# Approximate values from a learned model for real and hypothetical materials (not calculations)

With ML-r²SCAN+rVV10, we obtain for non-crystalline Ge<sub>0.14</sub>Si<sub>0.31</sub>Te<sub>0.55</sub> (remark: a learned potential made the glass) a modulus of elasticity in tension of 23.2 GPa.

Calculations on non-crystalline AlWO<sub>x</sub>N<sub>y</sub> (Al:W = 83:17, O:N = 50:50) with ML-r²SCAN+rVV10 (remark: a learned potential made the glass) yield a modulus of elasticity in tension of 178 GPa.

Calculations on non-crystalline Y<sub>0.49</sub>Ag<sub>0.13</sub>Ge<sub>0.35</sub>S<sub>0.03</sub> with ML-r²SCAN+rVV10 (remark: a learned potential made the glass) yield a modulus of elasticity in tension of 70 GPa.

Calculations on amorphous Mg62Sb38 oxide with ML-r²SCAN+rVV10 (remark: a learned potential made the glass) yield a modulus of elasticity in tension of 115 GPa.

With ML-r²SCAN+rVV10, we obtain for non-crystalline Zn<sub>0.75</sub>Al<sub>0.2</sub>B<sub>0.05</sub>O<sub>1.125</sub> (remark: a learned potential made the glass) a modulus of elasticity in tension of 93 GPa.

With ML-r²SCAN+rVV10, we obtain for non-crystalline Ge<sub>0.21</sub>As<sub>0.28</sub>Te<sub>0.51</sub> (remark: a learned potential made the glass) a modulus of elasticity in tension of 21.8 GPa.

With ML-r²SCAN+rVV10, we obtain for non-crystalline HfAlSiO<sub>x</sub>N<sub>y</sub> (Hf:Al:Si = 52:30:18, O:N = 87:13) (remark: a learned potential made the glass) a modulus of elasticity in tension of 144 GPa.

Calculations on amorphous Zr57Hf35Y8 oxynitride with 27% N with ML-r²SCAN+rVV10 (remark: a learned potential made the glass) yield a modulus of elasticity in tension of 148 GPa.